Surrogate-model predictions

Compound; Method; Remark; Work of separation [J m-2]
Im-3m Li(100) on P4/nmm HfSiS(001); ML-estimated r²SCAN+rVV10; -; 1.1
B2 NdCd(110) grown on β-TeO3(01-12); ML-estimated r²SCAN+rVV10; this method failed a lab check: work of separation; 4.9